A fitted model's guesses for materials that may not exist (not calculations).

When the (20-1) face of Nd2O3 (C2/m) is calculated with ML-r2SCAN (remark: 4f levels left out), the ionisation energy is 5.9 eV.
We ran ML-r2SCAN on HfSnTe4 (P21/c) and found that its εs is 29.
When the SrSi/H-terminated diamond(110) interface is calculated with ML-r2SCAN with HSE06 band edges (remark: this method failed a lab check), the n-type Schottky barrier is 3.3 eV.
When the (110) surface of MgSn2Te3 (Cmc21) is calculated with ML-r2SCAN+rVV10, the surface energy γ is 0.3 J/m2.
When Sr2LiZn5 (Cmcm) is calculated with ML-r2SCAN, the unscreened plasma frequency is 3.7 eV.
When crystalline PtTiN2 on amorphous Al2O3 with 4.5 O/nm² between them is calculated with ML-r2SCAN (remark: a learned potential made the glass), the unrelaxed work of separation is 3.4 J/m2.
When Ag_i in AgCoO2 (R-3m) (in the growth that favours it most) is calculated with ML-r2SCAN with HSE06 band edges (remark: further charges may be stable), the defect formation energy with EF halfway between the VBM and CBM is 4.6 eV.
When BiLi2S4 (P4/nnc) is calculated with ML-r2SCAN (remark: without LO-TO splitting), the highest Γ-point phonon frequency is 438 cm^-1.
We ran ML-r2SCAN+rVV10 with HSE06 band edges on the cubic CsAu(110)/rhombohedral NaN3(01-12) heterointerface and found that its band offset VBM(film) − VBM(substrate) is 2.3 eV.
When CuCa30PdO32 (P4/mmm) is calculated with ML-r2SCAN+U, the CBM effective mass is 15 mₑ.
When the (0001) face of Sc2MoPt3C4 (P-31c) is calculated with ML-r2SCAN, the carbon adsorption energy calculated with the r²SCAN functional is 3.5 eV.
When amorphous Al0.81Sr0.19O0.69N0.48 is calculated with ML-r2SCAN+rVV10 (remark: a learned potential made the glass), the volumetric mass density is 3.4 g/cm³.